Provenance: each value below was estimated by a machine-learned model emulating the named method, and none was calculated or measured. Some random noise has been added.

The entry for Cu on Si's site next to interstitial Ti in diamond cubic Si (Fd-3m) records the estimated hybrid DFT (HSE06) binding energy of the complex (> 0 is attractive) for neutral defects as 2.5 eV.
Turning to a pair made of substitutional Fe and substitutional Se in diamond cubic silicon (#227), the estimated hybrid DFT (HSE06) binding energy of the complex for neutral pair from neutral constituents (> 0 is attractive) amounts to 2.29 eV.
What does estimated DFT (r2SCAN) give for the interfacial segregation energy of the Ta interstitial at the boundary between Si(111) and a film of VRh₃ (relaxed from COD 1523066) (remark: an idealized interface)? -3.1 eV.
Modelling interstitial H next to interstitial Ru in 4H-SiC (P63mc) with estimated hybrid DFT (HSE06), one finds that the E_bind (neutral pair from neutral constituents, isolated defects minus complex) is 1.58 eV.
We consider the complex formed when an extra B atom between lattice sites joins the Al4V cluster in diamond cubic Si (remark: all defects neutral), for which the estimated hybrid DFT (HSE06) stepwise interstitial binding energy is about 3.9 eV.
The value we adopt for the estimated hybrid DFT (HSE06) E<sub>bind</sub> (positive means attraction) for neutral defects of Co in an interstitial position next to Pd in an interstitial position in cubic boron monoarsenide (F-43m) is about 1.1 eV.
With the estimated DFT (r2SCAN) functional, the bulk-to-interface transfer energy (dopant energy at the best interface site minus that in the semiconductor) for an extra Hf atom between lattice sites at the SiGe(100) face beneath a layer of a-Nb₀.₉Ti₀.₁O₂.₄₅ (remark: an idealized interface; a learned potential made the glass) works out to -5.8 eV.
Checked the estimated DFT (r2SCAN) interface segregation energy (referenced to the dopant inside the semiconductor, negative if the best interface site attracts it) for a single F interstitial in the interfacial region of Ti₃Rh₅/SiGe(110) (remark: an idealized interface) and got -1.0 eV.
Entry for a layer of Ni(111) on a substrate of AlN(101̄0) with 1.1e15 P atoms per square centimetre sandwiched between them (remark: this method failed its lab check): estimated r²SCAN+rVV10 relaxed film-substrate work of separation = 1.3 J/m^2.
With the estimated hybrid DFT (HSE06) functional, the binding energy E_b for neutral pair from neutral constituents (> 0 is attractive) for the silver-molybdenum pair (Ag(Si)–Mo(Si)) in 4H-SiC works out to about 1.0 eV.
For a system consisting of the ScNiSi (relaxed from COD 1523283)/Si(111) heterointerface hosting a single N interstitial (remark: an idealized interface), the estimated DFT (r2SCAN) solute segregation energy (energy with the dopant at its preferred interface site less that with it in the semiconductor) is -1.9 eV.
